A machine-learned model estimated all of the following values to approximate the stated functional; they are not calculations or measurements. Some random noise has been added.

The ML-estimated DFT-r2SCAN functional places the work of adhesion (energy per area to part the interface into relaxed surfaces, leaving the impurity where the energy is lower) for the interface between NiAl(110) and α-MoB-structured WB(112) containing Mg at an areal density of 7.8 nm^-2 (remark: not checked against measurements) at 1.80 J/m2.
In the case of the (Nb_Ga + Sn_Ga) complex in beta-Ga₂O₃ (C2/m), the binding energy (positive if they attract) (between neutral defects) from ML-estimated DFT-HSE06 is about -0.08 eV.
Estimated binding energy (positive if they attract) (between neutral defects) for the (Sn_Ga + N_As) complex in zinc-blende GaAs (F-43m) (ML-estimated DFT-HSE06): 0.2 eV.
The ML-estimated DFT-r2SCAN prediction for the relaxed separation work (lower of the values for leaving the impurity on the film or on the substrate) of the Cu(001)/valentinite-structured Sb₂O₃(100) interface with S at a dose of 1.3e15 cm^-2 (remark: not checked against measurements) is 0.07 J/m2.
[ML-estimated DFT-r2SCAN] The relaxed adhesion energy (work per area to split the interface, minimized over which surface keeps the impurity) for the Ir(111)-on-HfO₂(111) (baddeleyite type) interface carrying 4.1 atoms of N per square nanometre (remark: not checked against measurements) is 0.5 J/m2.
Q: What is the ML-estimated DFT-r2SCAN interfacial dopant segregation energy for the Pd interstitial located at the SiGe(110)/GdSi boundary (remark: an idealized interface)? A: -2.7 eV.
This section concerns an interface holding F at a coverage of 2/3 ML between Sn(100) and fluorite-structured CoSi₂(111) (remark: not checked against measurements), whose relaxed film-substrate work of separation in ML-estimated DFT-r2SCAN is 0.2 J/m2.
Density functional theory with ML-estimated DFT-r2SCAN puts the best-site segregation energy (interface minus semiconductor interior) for Se on a host lattice site at the HfGe₂ (C49)/Si(110) interface (remark: an idealized interface) at about -2.03 eV.
Q: What is the ML-estimated DFT-r2SCAN segregation energy (energy change on moving the dopant from inside the semiconductor to its most stable interface site) for the Fe_i defect at the buried interface of Sb (arsenic type)-covered Si(111) (remark: an idealized interface)? A: -1.1 eV.
Next is a complex of one vacancy and three Be and one C on adjoining lattice sites in diamond cubic silicon (Fd-3m, no. 227) (remark: all defects neutral), where ML-estimated DFT-HSE06 puts the total binding energy at 4.7 eV.
Result for the C interstitial added to a vacancy whose nearest neighbours include one In in diamond cubic Si (Fd-3m, no. 227), ML-estimated DFT-HSE06 level, neutral-interstitial binding energy: 5.03 eV.
As for vanadium in an interstitial position paired with B in an interstitial position in diamond cubic elemental silicon (Fd$\bar{3}$m, no. 227), the E$_{bind}$ (neutral pair from neutral constituents, energy cost of separating the pair) with ML-estimated DFT-HSE06 comes out at 1.9 eV.
For a defect pair of a Ba substitutional on Zn and a Fe substitutional on In (Ba(Zn)–Fe(In)) in InGaZnO4 (P2/m, monoclinic, ordered alloy structure), ML-estimated DFT-HSE06 gives the binding energy of the complex (neutral defects, positive if bound) as about 0.9 eV.
Next is Ag on Sr's site next to Fe on Sr's site in tetragonal SrTiO3 (I4/mcm), where ML-estimated DFT-HSE06 puts the E_bind (neutral defects, positive means attraction) at 2.6 eV.
